Estimated by a model fitted to DFT

ML-HSE06 gives Ag on Ge's site next to Sn on Ge's site in germanium a fixed-charge binding energy (q = -2) of 0.01 eV.
surrogate HSE06 gives Mn on In's site next to a vacancy of Zn in InGaZnO4 in P2/m (an ordered alloy) a complex binding energy, Mn_In(0) + v_Zn(+1) → Mn_In–v_Zn(+1) of 0.15 eV.
estimated HSE06 gives the O_N-O_N complex in wurtzite AlN a binding energy associated with O_N(-1) + O_N(-1) → O_N–O_N(-2) of 0.33 eV.
ML-hybrid DFT (HSE06) gives interstitial Be next to interstitial vanadium (V, which isn't a vacancy) in 4H-SiC in P63mc a binding energy of the complex for (Be_i-vanadium_i)^2+ formed from Be_i^+ + vanadium_i^+ (energy cost of separating the pair) of 1.03 eV.
surrogate HSE06 gives a complex of a single F atom replacing P and the V_P defect at nearest-neighbour separation in zinc-blende GaP a pair binding energy at total charge +3 of -0.06 eV.
surrogate HSE06 gives a Ta_In substitution beside Nb in place of one In atom in bixbyite In2O3 an energy released by the reaction Nb_In(+2) + Ta_In(+2) → Nb_In–Ta_In(+4) of -1.14 eV.
ML-predicted HSE06 gives the Al_Si substitutional defect directly beside an extra Fe atom between lattice sites in α-quartz SiO2 a fixed-charge binding energy (q = +1) of 2.94 eV.
ML-HSE06 gives a nearest-neighbor pair of substitutional Re on the Sn sublattice and La in place of one Sn atom in α-SnO in P4/nmm a neutral binding energy of 1.08 eV.
ML-predicted HSE06 gives C on the N site next to a Zr_Si substitution in β-Si3N4 a binding energy (positive if they attract) (between neutral defects) of -0.44 eV.
surrogate HSE06 predicts that a single Mg vacancy directly beside Cl at a site normally held by O in rock-salt MgO has a fixed-charge binding energy (q = -1) of 2.06 eV.
surrogate HSE06 gives C on Al's site next to interstitial Cu in alpha-Al2O3 a binding energy (attraction positive) for C_Al(+1) + Cu_i(+2) → C_Al–Cu_i(+3) of 0.57 eV.
surrogate HSE06 predicts that Al on Hf's site next to interstitial O in m-HfO2 has an energy released by the reaction Al_Hf(-1) + O_i(+2) → Al_Hf–O_i(+1) of 1.69 eV.
estimated HSE06 predicts that I at an O site paired with an O_i interstitial in monoclinic ZrO2 in P21/c has a binding energy of the neutral pair of 2.75 eV.
ML-HSE06 gives O on As's site next to interstitial Mn in zinc-blende GaAs a binding energy of the pair in charge state -1 of 0.87 eV.
ML-predicted HSE06 predicts that Ba on Ga's site next to interstitial Be in wurtzite GaN in P63mc has a stabilization energy of the pair in Ba_Ga(-1) + Be_i(+2) → Ba_Ga–Be_i(+1) of 1.61 eV.
ML-HSE06 gives Ta at a site normally held by Ge adjacent to a single C interstitial in zinc-blende SiGe in F-43m (an ordered alloy) a binding energy associated with Ta_Ge(+1) + C_i(-2) → Ta_Ge–C_i(-1) of 1.41 eV.